| crystal | symmetry | system | functional | remark | result |
|---|---|---|---|---|---|
| MoAl5 contact to BeTe(001) | - | - | ML-r²SCAN with HSE06 band edges | this method failed a lab check | E_c − E_F at the interface 1.50 eV |
| HfPd5Te2 | I4/mmm | (114) slab | ML-r2SCAN | - | E_vac − E_F 4.58 eV |
| As(0001)/1L-GaS junction | - | - | ML-r²SCAN+rVV10 with HSE06 band edges | this method failed a lab check | E_c − E_F at the interface 0.76 eV |
| Os(0001)/Ta-terminated aluminium diboride-type TaB2(0001) | - | - | ML-r²SCAN+rVV10 | this method failed a lab check | W_sep 6.41 J m⁻² |